Machine-learning estimates, not calculations

orthorhombic Cu$_3$Al(100)/rhombohedral Ca$_2$PI(0001) stack
functional: ML-estimated r2SCAN+rVV10
remark: this method failed a lab check: work of separation
work of separation (WoS): 0.22 J/m²

cubic Cs$_2$TeCl$_6$(110)/rhombohedral GeTe(11$\bar{2}$0) stack
functional: ML-estimated r2SCAN+rVV10
work of separation (WoS): 0.23 J/m²

P42/mnm TaO2(101) on Pbca ZnAs(001)
functional: ML-estimated r2SCAN+rVV10
remark: this method failed a lab check: work of separation
work of separation (WoS): 1.17 J/m²

tetragonal V$_3$S(100)/cubic Cu(111) stack
functional: ML-estimated r2SCAN+rVV10
work of separation (WoS): 2.9 J/m²

cubic PrMg(111)/hexagonal Ti$_3$Al(0001) stack
functional: ML-estimated r2SCAN+rVV10
work of separation (WoS): 2.64 J/m²

Fm-3m ThP(100) on Im-3m Li(111)
functional: ML-estimated r2SCAN+rVV10
work of separation (WoS): 1.14 J/m²

hexagonal WN(0001)/monoclinic Al$_2$Ge$_2$O$_7$(110) stack
functional: ML-estimated r2SCAN+rVV10
remark: this method failed a lab check: work of separation
work of separation (WoS): 2.06 J/m²

rhombohedral La$_4$Ti$_3$O$_{12}$(0001)/rhombohedral Sr$_3$V$_2$O$_8$(0001) stack
functional: ML-estimated r2SCAN+rVV10
work of separation (WoS): 1.89 J/m²